# A fitted model's guesses (not simulated directly)

With ML-hybrid DFT (HSE06), we obtain for hexagonal CoN5Sr6 in P63/mcm a refr. index of 2.3.
Calculations on tetragonal AgGaGe2P4 in I-42m with ML-DFT (r2SCAN) yield a refr. index of 3.7.
With ML-hybrid DFT (HSE06), we obtain for tetragonal CaO3Ti in P4mm a refr. index of 2.2.
Calculations on monoclinic Cu2H3KO10Se2 in C2/m with ML-hybrid DFT (HSE06) yield a refr. index of 1.7.
Calculations on trigonal At2GaK2MgTe in P312 with ML-r2SCAN and r2SCAN+rVV10 yield a refr. index of 2.2.
With ML-hybrid DFT (HSE06), we obtain for hexagonal MnNa6Te4 in P63mc a refr. index of 2.1.
Calculations on cubic B4In3LaO12 in P-43m with ML-DFT (r2SCAN) yield a refr. index of 1.9.
Calculations on triclinic Cl53Na14Y13 in P1 with ML-r2SCAN0, of the electrons alone, at long wavelengths yield a refr. index of 1.60.
With ML-r2SCAN and HSE06, we obtain for trigonal Ba4O6Ru in P321 a refr. index of 2.1.
With ML-r2SCANh, of the electrons alone, at long wavelengths, we obtain for monoclinic C4Cu3Na5O12 in C2/m a refr. index of 1.63.
With ML-r2SCAN and HSE06, we obtain for tetragonal Cd2Cu2O5 in I41/amd a refr. index of 2.3.
With ML-r2SCAN+U and HSE06, we obtain for monoclinic H2Mn3O16P4Pb2 in P21/c a refr. index of 1.8.
Calculations on Zn3BeSe4 in P-43m with ML-r2SCAN and r2SCAN+rVV10 yield a refr. index of 2.5.
With ML-DFT (r2SCAN), we obtain for monoclinic AgF2NbO2 in P21/c a refr. index of 2.0.
Calculations on triclinic CoF12P2 in P-1 with ML-hybrid DFT (HSE06) yield a refr. index of 1.41.
With ML-hybrid DFT (HSE06), we obtain for jarosite-type Fe3H6O14RbSe2 a refr. index of 1.8.
Calculations on Cs2Pb(NO3)2F2 in P-1 with ML-DFT (r2SCAN) yield a refr. index of 1.63.
With ML-r2SCANh, of the electrons alone, at long wavelengths, we obtain for monoclinic Cu2Se3Si in Cc a refr. index of 2.9.
With ML-HSEsol, of the electrons alone, at long wavelengths, we obtain for triclinic Co2Cu3Ga3S14Zn6 in P1 a refr. index of 2.5.
With ML-hybrid DFT (HSE06), we obtain for trigonal AgF6RhSr in P312 a refr. index of 1.54.
Calculations on Hf3SnO8 in I-42m with ML-DFT (r2SCAN) yield a refr. index of 2.2.
Calculations on trigonal B4Se5Zn in P-3m1 with ML-HSE06+D3, of the electrons alone, at long wavelengths yield a refr. index of 2.6.
Calculations on Ca2SrSb2 in Cmc21 with ML-r2SCAN and r2SCAN+rVV10 yield a refr. index of 2.9.
Calculations on Li9CrN5 in P-1 with ML-hybrid DFT (HSE06) yield a refr. index of 2.2.